# Learned estimates of DFT results for known or invented materials

Formula & Space group & Functional & Reflectance (λ = 450 nm) [%] \\
\hline
CuPd2B & R3m & ML-r²SCAN & 51 \\
Pt7TiGe2 & I4/mmm & ML-r²SCAN & 61 \\